Neural-network predictions for materials that may not exist (not calculations)

Q: What does ML-DFT-r2SCAN give for Y2MgCu4Si3 (P-4m2)?
A: The interband ε2 at 2 eV is 12.2.

Task: estimate the ML-r2SCAN+rVV10 result for Fm-3m Co(100) on Fm-3m Co(110).
Answer: contact potential difference -0.19 eV